The following values are all machine-learning estimates of the named functional's results, rather than calculations or measurements. Some random noise has been added.

What does estimated DFT-HSE06 give for the binding energy (positive if they attract) (between neutral defects) of Zr_i–Mn_i in α-Ge? about 2.1 eV.
With estimated DFT-r2SCAN, the interfacial segregation energy (energy at the preferred interface site, taking the semiconductor interior as zero) for one Ni atom in an interstitial position where Ti2Pd3 (relaxed from COD 1522188) meets Si(001) (remark: an idealized interface) is about -1.5 eV.
What does estimated r2SCAN+rVV10 give for the separation energy per unit area (after relaxation, impurity kept on the side that minimizes the energy) of the K(110)/TiAl-terminated Ti3AlC(001) boundary decorated with 8.7e14 C atoms per square centimetre (remark: this method has passed no lab check, and failed one on pairs that react)? 0.64 J/m^2.
Estimated binding energy of the complex for neutral pair from neutral constituents (> 0 is attractive) for interstitial Co complexed with interstitial Ta in sinoite (disilicon dinitride oxide) (estimated DFT-HSE06): about 2.2 eV.
Checked the estimated DFT-r2SCAN interfacial dopant segregation energy for one Ni atom in an interstitial position in the interfacial region of CuSe2/Ge(111) (remark: an idealized interface) and got about -0.6 eV.
In estimated r2SCAN+rVV10, the relaxed separation work associated with a layer of In(101) on a substrate of Al-terminated Ta2AlC(0001) with a sheet density of 6.1e14 H atoms per cm² sandwiched between them (remark: this method has passed no lab check, and failed one on pairs that react) is 1.27 J/m^2.
The relaxed work of adhesion for Ni(001) on tetragonal zirconia-structured HfO2(101) with a sheet density of 1.2e15 Cl atoms per cm² between them (remark: not checked against measurements), according to estimated DFT-r2SCAN, is 0.19 J/m^2.
This section concerns the Pd–W complex (Pd_{Ti}–W_{i}) in rutile O2Ti (P4_2/mnm, no. 136), whose binding energy (positive if they attract) (between neutral defects) in estimated DFT-HSE06 is about 4.51 eV.
Evaluating the E_bind for neutral pair from neutral constituents (positive = bound) for Cr on B's site next to interstitial Au in BN (F-43m) with estimated DFT-HSE06 gives about 2.7 eV.
As for Rh(111)/rutile-structured TiO2(110) with H at 3.9 atoms per nm² between film and substrate (remark: this method failed a lab check: a work of adhesion's change between two substrates), the relaxed adhesion energy (work per area to split the interface, minimized over which surface keeps the impurity) with estimated r2SCAN+rVV10 comes out at about 1.11 J/m^2.
What does estimated DFT-HSE06 give for the binding energy (positive if they attract) (between neutral defects) of Cr on Hf's site next to interstitial Fe in HfO2 (Pca21)? 5.9 eV.
For the Pb/SiGe(001) interface with an extra Cr atom between lattice sites (remark: an idealized interface), the segregation energy (best interface site versus semiconductor bulk, negative values favour pile-up) expected from estimated DFT-r2SCAN is -0.5 eV.
Here the segregation energy (energy change on moving the dopant from inside the semiconductor to its most stable interface site) for an interstitial Cu atom placed at the LaSn3 (relaxed from COD 5910073)-on-Si(110) interface (remark: an idealized interface) is given by estimated DFT-r2SCAN as about -1.8 eV.
The E_bind (positive = bound) for neutral pair from neutral constituents obtained with estimated DFT-HSE06 for the Nbᵢ–V_Te complex in CdTe (cadmium(II) telluride) is about 0.3 eV.
Turning to an overlayer of In(101) on Si2N2O(010) with 2.3 atoms/nm² of N at the buried interface (remark: this method failed its lab check), the estimated r2SCAN+rVV10 relaxed work of separation amounts to 2.00 J/m^2.
